Properties predicted by machine learning for known or invented materials (not calculations):

At the ML-r²SCAN+rVV10 level, Ge0.95Zr0.05O2 glass (remark: a learned potential made the glass) shows a density of 3.7 g cm⁻³.

According to ML-HSE06 + spin-orbit coupling, the In0.1875Al0.25Ga0.5625As–InxGa1−xP (x = 0.625) heterointerface (substrate: GaAs(001)) (remark: this method failed a lab check) has a conduction-band offset (In0.625Ga0.375P minus In0.1875Al0.25Ga0.5625As) of 0.0 eV.

According to an ML model of the study of adsorption in HSE06 (starting from r²SCAN's structures), the Ti3NbC2N2 (0001) surface (#166) has a ΔE_ads(CO) at the HSE06 level of -1.9 eV.

At the ML-r2SCAN level, BeCr2Se4 (Fd-3m) (at 300 K) shows an isotopically pure κ_ph of 19 W/m·K.

According to ML-r2SCAN, the MgZr4V2Zn2 (100) surface (#12) has a work function φ of 3.6 eV.

According to ML-r²SCAN+rVV10 with HSE06 band edges, ZrCoBi (110) (F-43m) on a P (010) (Cmce) substrate has a valence-band offset (ZrCoBi minus P) of -0.6 eV.

According to ML-r2SCAN, a Nb3In/3C-SiC (100) Schottky junction has an interface energy per unit area of 1.7 J/m2.

According to ML-r²SCAN+rVV10 with HSE06 band edges, Sb_Sn in MgIn2SnAs4 (#121) (remark: further charges may be stable) has a trap level E_t − E_v (+1/0) of 0.9 eV.

At the ML-r²SCAN+rVV10 level, the interface between W (110) and Pd-terminated PdCoO2 (0001) (delafossite structure) (remark: this method failed a lab check) shows a W_sep of 5.9 J/m2.

At the ML-r²SCAN+rVV10 level, CoPS3 in bilayer form (remark: this method failed a lab check) shows a work of separation W_sep of 0.29 J/m2.

According to ML-r²SCAN+rVV10, V2WSe2S4 (P3m1) has an estimated E_gap of 0.0 eV.

According to ML-r²SCAN+rVV10, TiNBr in bilayer form (remark: this method failed a lab check) has a work of separation W_sep of 0.25 J/m2.

At the ML-r2SCAN level, CaBrF (P4/nmm) shows an ε(0) of 9.

At the ML-r²SCAN, quasi-harmonic to first order level, FeGe3 (#221) shows a r²SCAN orientation-averaged coefficient of linear thermal expansion at 300 K of 19 ppm/°C.

According to ML-r2SCAN, a ScSi/ZnO (10-10) Schottky junction has an interface energy per unit area of -3.1 J/m2.

At the ML-r2SCAN level, LaGaAl2O6 (#33) shows an ε_elec from r2SCAN of 3.6.